Al(100)/monolayer MoSSe (S side down) contact | ML-r²SCAN+rVV10 | unrelaxed separation energy per unit area 0.49 J/m^2
Ti(10-11)/monolayer ZrSe3 contact | ML-r²SCAN+rVV10 | unrelaxed separation energy per unit area 5.41 J/m^2